None of the values below was calculated or measured; each is a machine-learned estimate of what the named method would yield. Some random noise has been added.

[ML-r2SCAN] The interfacial segregation energy for the Zr5Ge3/Si(111) heterointerface hosting an interstitial iron atom (remark: an idealized interface) is -2.2 eV.
Method: ML-HSE06; property: binding energy (positive if they attract) (between neutral defects); structure: the Cd_Ge-Sc_Ge complex in zinc-blende Si0.5Ge0.5 (chemically ordered alloy); value: 0.7 eV.
For the boron interstitial at the interface of SiGe(110) with an overlayer of Ti (remark: an idealized interface), ML-r2SCAN gives the interface segregation energy as -2.78 eV.
ML-r2SCAN separation energy per unit area (after relaxation, impurity kept on the side that minimizes the energy) for the In(101)/Hf-terminated SrHfO3(101) boundary decorated with 6.0 atoms/nm² of boron (remark: not checked against measurements): 0.6 J/m².
[ML-r2SCAN] The segregation energy (energy change on moving the dopant from inside the semiconductor to its most stable interface site) for an extra palladium atom between lattice sites at the interface of Ge(001) with an overlayer of amorphous Sc0.9Si0.1O1.55 (remark: an idealized interface; a learned potential made the glass) is -0.4 eV.
Modelling sulfur at an interstitial site placed at the Ru2Si (Co2Si type)-on-SiGe(110) interface (remark: an idealized interface) with ML-r2SCAN, one finds that the dopant segregation energy (best interface site relative to the semiconductor interior, negative if the interface is preferred) is -1.1 eV.
Within the ML-HSE06 approximation, the Eb for neutral pair from neutral constituents (positive = bound) for the (Be_{Si} + Ni_{Si}) complex in Si takes the value 0.70 eV.
Q: What is the ML-HSE06 total neutral-cluster binding energy for the vacancy-dopant cluster STe3V in diamond-cubic Ge (#227)? A: 9.09 eV.
[ML-HSE06] The binding energy (positive if they attract) (between neutral defects) for As on Ge's site next to Na on Ge's site in rutile GeO2 (P42/mnm) is about 3.8 eV.
Within ML-r2SCAN, the best-site segregation energy (interface minus semiconductor interior) for an interstitial scandium atom at the boundary between Ge(111) and a film of CoSi2 (remark: an idealized interface) comes to -2.13 eV.
Applied to the Te–Ru complex (TeO–RuSn) in cassiterite (O2Sn), ML-HSE06 gives the binding energy (positive if they attract) (between neutral defects) as 1.2 eV.
